Machine-learning estimates, not calculations

formula & symmetry & system & functional & remark & result \\
\hline
zinc-blende SiC & - & complex of the V_C defect and a single Au atom replacing Si at nearest-neighbour separation & ML-predicted HSE06 & shallow levels aren't counted & transition level for +1/0 relative to the VBM 0.65 eV \\
ferroelectric orthorhombic HfO2 & - & N on O's site next to a vacancy of Hf & ML-estimated HSE06 & shallow levels aren't counted & transition level for 0/-1 relative to the VBM 2.5 eV \\
wurtzite GaN & - & single W atom replacing Ga paired with one P atom in place of a host Ga atom at nearest-neighbour distance & ML-estimated HSE06 & shallow levels aren't counted & +1/0 charge-state transition energy above the VBM 3.02 eV \\
anatase (TiO₂) & - & interstitial vanadium atom neighboring an interstitial sodium atom & ML-estimated DFT-HSE06 & shallow levels aren't counted & (+2/+3) triple donor level above the valence band 3.01 eV \\
wurtzite AlN & - & Sc occupying one Al site directly beside Na substituting for Al & ML-predicted HSE06 & shallow levels aren't counted & ε(+1/0) − E_V 0.39 eV \\
monoclinic Ga2O3 & - & nearest-neighbour configuration of O at an interstitial site and interstitial Li & ML-predicted HSE06 & shallow levels aren't counted & thermodynamic charge transition level (+1/-1) from the valence band 2.61 eV \\
diamond cubic Si & Fd-3m & vacancy on the Si sublattice directly beside an extra C atom between lattice sites & surrogate HSE06 & shallow levels aren't counted & transition level above valence band (+1/0) 0.27 eV \\
monoclinic ZrO2 & - & Si on Zr's site next to W on Zr's site & estimated HSE06 & shallow levels aren't counted & transition level for +3/+2 relative to the VBM 0.34 eV \\
HfZrO4 & Pc & substitutional manganese on the hafnium sublattice paired with a Zn_Zr substitution, an ordered alloy & estimated HSE06 & shallow levels aren't counted & 0/-1 level, VBM-referenced 1.15 eV \\
sapphire (Al2O3) & - & extra Cu atom between lattice sites paired with an extra Cu atom between lattice sites at nearest-neighbour distance & ML-estimated HSE06 & shallow levels aren't counted & thermodynamic 0/-2 level above the valence band 7.74 eV \\